Estimates for ideal, clean interfaces

compound & functional & remark & result \\
\hline
Fm-3m Co$_{2}$MnAl(110)/Pnma SrRuO$_{3}$(100) junction & ML-predicted r2SCAN+rVV10 & - & separation work 3.09 J m-2 \\
Im-3m Mo(100) on Pnma YF3(010) & ML-predicted r2SCAN+rVV10 & this method failed a lab check: work of separation & separation work 0.78 J m-2 \\
P4$_{2}$/n Zr$_{3}$Ge(100)/I4/mmm Gd$_{2}$BiO$_{2}$(001) junction & ML-predicted r2SCAN+rVV10 & - & separation work 2.98 J m-2 \\
Fd-3m YRh2(100) on Pm-3m CsCl(100) & ML-predicted r2SCAN+rVV10 & this method failed a lab check: work of separation & separation work 0.7 J m-2 \\
SnO(001) (litharge structure)–Ag(111) interface & ML-predicted r2SCAN+rVV10 & this method failed a lab check: a work of adhesion's change between two substrates & ideal work of separation (W$_{sep}$) 0.89 J m-2 \\
P42/mnm IrO2(101) on Pm-3m HoTl(110) & ML-predicted r2SCAN+rVV10 & - & separation work 3.89 J m-2 \\
Fm-3m NdS(100) on Pa-3 ZnSe2(100) & ML-predicted r2SCAN+rVV10 & this method failed a lab check: work of separation & separation work 1.31 J m-2 \\
I4/mcm Ir3Si(101) on Cmc21 Zn2PN3(100) & ML-predicted r2SCAN+rVV10 & this method failed a lab check: work of separation & separation work 2.18 J m-2 \\
P42/nmc ZrO2(001) on P-1 HfZrO4(001) [baddeleyite (001)] & ML-predicted r2SCAN+rVV10 & - & separation work 3.55 J m-2 \\
I4/mcm Fe$_{2}$B(211)/I4/mcm Co$_{2}$B(101) junction & ML-predicted r2SCAN+rVV10 & - & separation work 4.27 J m-2 \\
Fm-3m YH$_{2}$(111)/Pm-3m TmAu(111) junction & ML-predicted r2SCAN+rVV10 & - & separation work 1.66 J m-2 \\
I4$_{1}$/a SrAu$_{2}$O$_{4}$(110)/Amm2 BaTiO$_{3}$(010) junction & ML-predicted r2SCAN+rVV10 & - & separation work 1.46 J m-2 \\
Cmcm HfSi$_{2}$(010)/Fm-3m TbAs(100) junction & ML-predicted r2SCAN+rVV10 & - & separation work 1.94 J m-2 \\
Fm-3m ScB12(111) on Fd-3m Si(100) & ML-predicted r2SCAN+rVV10 & this method failed a lab check: work of separation & separation work 3.36 J m-2 \\
Immm CsS(101) on R-3m RbLuO2(10-14) & ML-predicted r2SCAN+rVV10 & - & separation work 0.36 J m-2 \\
I-4 BPO$_{4}$(100)/Ibam Ba$_{2}$ZnAs$_{2}$(010) junction & ML-predicted r2SCAN+rVV10 & - & separation work 0.59 J m-2 \\